Estimated by a model fitted to DFT

{"compound": "WC-type MoP(10-11) deposited on tetragonal Nb21S8(100)", "method": "estimated r2SCAN+rVV10", "work of separation [J/m^2]": 3.8}
{"compound": "P63/mmc Pt2Si3(10-10) on C2/m AlNbO4(001)", "method": "estimated r2SCAN+rVV10", "remark": "this method failed a lab check: work of separation", "work of separation [J/m^2]": 0.7}
{"compound": "tetragonal Sr2Nb5O9(001) deposited on cubic Li2AgSb(100)", "method": "estimated r2SCAN+rVV10", "remark": "this method failed a lab check: work of separation", "work of separation [J/m^2]": 1.4}
{"compound": "Pm-3n Mo3Ge(110) on P4/mbm KAlF4(001)", "method": "estimated r2SCAN+rVV10", "remark": "this method failed a lab check: work of separation", "work of separation [J/m^2]": 0.3}
{"compound": "tetragonal TiAl3(112) deposited on monoclinic TaSb2(001)", "method": "estimated r2SCAN+rVV10", "work of separation [J/m^2]": 3.1}
{"compound": "I-42d ZnSnP2(110) on Pnma CaSnO3(001)", "method": "estimated r2SCAN+rVV10", "work of separation [J/m^2]": 1.3}
{"compound": "C15 YRh2(111) deposited on fcc Au(111)", "method": "estimated r2SCAN+rVV10", "work of separation [J/m^2]": 3.2}
{"compound": "P-3m1 PdTe2(0001) on P21/m Ta2Se3(10-1)", "method": "estimated r2SCAN+rVV10", "work of separation [J/m^2]": 0.4}
{"compound": "C2/c SrSiO3(10-1) on P-3m1 SnS2(0001)", "method": "estimated r2SCAN+rVV10", "work of separation [J/m^2]": 0.2}
{"compound": "Fm-3m Ca(110) on C2/m Pt3Si(10-1)", "method": "estimated r2SCAN+rVV10", "work of separation [J/m^2]": 3.2}
{"compound": "cubic Fe(110) deposited on tetragonal Dy2O2Te(102)", "method": "estimated r2SCAN+rVV10", "remark": "this method failed a lab check: work of separation", "work of separation [J/m^2]": 1.6}
{"compound": "cubic Fe3O4(100) deposited on spinel Co3O4(100)", "method": "estimated r2SCAN+rVV10", "remark": "this method failed a lab check: work of separation", "work of separation [J/m^2]": 3.3}